| crystal | symmetry | theory | elastic stiffness C44 [GPa] |
|---|---|---|---|
| Hf₆CrSb₂ | P-62m | ML-r2SCAN | 86.7 |
| Hf₃GeP₂ | P3 | ML-r2SCAN | 117.9 |
| TaRhAl₂ | P4/mmm | ML-r2SCAN | 137.4 |
| MgSn2As2 | P-3m1 | ML-r2SCAN | 23.7 |
| W₄AlB₁₀ | P6/mmm | ML-r2SCAN | 170.7 |
| Cs₃NaGeSe₇ | P2₁/m | ML-r2SCAN | 8.1 |
| C₂H₁₆Y₄O₁₈P₂U₂ | P-1 | ML-r2SCAN+rVV10 | 28.5 |
| TaNiSi | Amm2 | ML-r2SCAN | 127.8 |
| ScAg₆Si₂ | P4/mmm | ML-r2SCAN | 48.8 |
| Ba6Sr2Ti2NiPt2 | Pm | ML-r2SCAN | 7.2 |
| (ClO2)BiF6 | P2/c | ML-r2SCAN+rVV10 | 9.9 |
| Sr₅Ga₂P₆ | Pbam | ML-r2SCAN | 37.6 |
| Tc₂AsSi | Pm-3m | ML-r2SCAN | 78.6 |
| SrRhFeSb₂ | P4/nmm | ML-r2SCAN | 33.9 |
| La₁₀AlGaSe₄S₄ | C2 | ML-r2SCAN | 49.5 |
| Ti2Ru3Li | Cmmm | ML-r2SCAN | 79.1 |
| YMn₂GeSb | I4mm | ML-r2SCAN | 33.5 |
| PtCu₅Au₄ | P4/mmm | ML-r2SCAN | 71.1 |
| Ta₄Cr₃Mn | P4/mmm | ML-r2SCAN | 75.6 |
| LiMoO₃ | R-3c | ML-r2SCAN | 117.9 |
| Mg₂Al₃CrS₈ | R-3m | ML-r2SCAN | 31.2 |
| La₇Ni₂Sn | P4/mbm | ML-r2SCAN | 15.3 |
| CsNbWO₅F₂ | P2₁ | ML-r2SCAN+rVV10 | 24.8 |
| Na₂GeBr₄ | Pbam | ML-r2SCAN+rVV10 | 10.8 |